Values estimated by a neural network for real and hypothetical materials.

an ML model of the study of adsorption in HSE06+D4 (starting from r2SCAN's structures) run on Ti2MoPd (Fm-3m), (321) surface finished: adsorption energy of hydrogen from HSE06 with the D4 dispersion correction = -1.22 eV
an ML model of the study of adsorption in HSE06 (starting from r2SCAN's structures) run on Al3Ga2PtSc3 (P-62m), (11-20)-oriented surface finished: E_ad of H using HSE06 = -0.83 eV
an ML model of the study of adsorption in HSE06 (starting from r2SCAN+rVV10's structures) run on AgPdSr2 (P4/mmm), (110)-oriented surface finished: E_ad of H using HSE06 = -0.44 eV
ML-r2SCAN run on SnK2Te3 (P-1), (101)-oriented surface finished: r²SCAN adsorption energy of CO = -0.23 eV
an ML model of the study of adsorption in HSE06+D4 (starting from r2SCAN+rVV10's structures) run on ordered Cd0.25Zn0.75Te (I-42m), (001)-oriented surface finished: adsorption energy of oxygen from HSE06 with the D4 dispersion correction = 1.96 eV
an ML model of the study of adsorption in HSE06+D4 (starting from r2SCAN's structures) run on SrCu3Pt2 (Pnma), (110) surface finished: adsorption energy of chlorine from HSE06 with the D4 dispersion correction = -2.20 eV
ML-BEEF-vdW, on RPBE's structures run on Zr4SiC2 (Cmcm), (130)-oriented surface finished: E_ads of OH (BEEF-vdW) = -2.33 eV
ML-RPBE run on TaAl3 (Cmcm), (110) surface finished: E_ad of H using RPBE = -0.37 eV